Task: estimate the ML-r²SCAN+U on a learned potential's paths result for O vacancy migration in K3Mo(PO4)2 (space group P-3m1) (ion charge: 2, path: the easiest).
Answer: diffusion energy barrier 0.73 eV